Surrogate-model predictions

a film of Hf$_3$AlN(021) on Cu$_3$Al(100) was studied in surrogate r2SCAN+rVV10, where its ideal work of separation (W$_{sep}$) equals 3.52 J/m^2. Within surrogate r2SCAN+rVV10, a film of Ni$_3$Si(110) on BaO$_2$(001) (remark: this method failed a lab check: work of separation) is found to have an ideal work of separation (W$_{sep}$) of 2.39 J/m^2. a film of TiGe$_2$(111) on Tc(10$\bar{1}$0) was studied in surrogate r2SCAN+rVV10, where its ideal work of separation (W$_{sep}$) equals 3.6 J/m^2. Within surrogate r2SCAN+rVV10, a film of NiSi(111) on Pt(100) is found to have an ideal work of separation (W$_{sep}$) of 4.82 J/m^2. Within surrogate r2SCAN+rVV10, a film of Pt(110) on NdCd(110) is found to have an ideal work of separation (W$_{sep}$) of 4.64 J/m^2. Pm-3m ScF3(110) on P-3m1 La2O3(01-11) was studied in surrogate r2SCAN+rVV10, where its ideal work of separation (W$_{sep}$) equals 1.18 J/m^2. a film of V(100) on CsAu(110) was studied in surrogate r2SCAN+rVV10 (remark: this method failed a lab check: work of separation), where its ideal work of separation (W$_{sep}$) equals 1.52 J/m^2. Within surrogate r2SCAN+rVV10, a film of VRh$_3$(111) on BeO(0001)A (remark: this method failed a lab check: work of separation) is found to have an ideal work of separation (W$_{sep}$) of 2.59 J/m^2. Within surrogate r2SCAN+rVV10, P6/mmm ScB2(11-20) on I41/a CaWO4(001) (remark: this method failed a lab check: work of separation) is found to have an ideal work of separation (W$_{sep}$) of 1.02 J/m^2. Pd(001) on WSi-ended W5Si3(110) (W5Si3 structure) was studied in surrogate r2SCAN+rVV10 (remark: this method has passed no lab check, and failed one on pairs that react), where its separation work equals 4.78 J/m^2. P6/mmm TiB2(0001) on I4/mcm CoSn2(101) was studied in surrogate r2SCAN+rVV10, where its ideal work of separation (W$_{sep}$) equals 3.64 J/m^2. Within surrogate r2SCAN+rVV10, a film of Pd$_3$Sn(100) on Pd$_7$Se$_4$(010) is found to have an ideal work of separation (W$_{sep}$) of 2.46 J/m^2.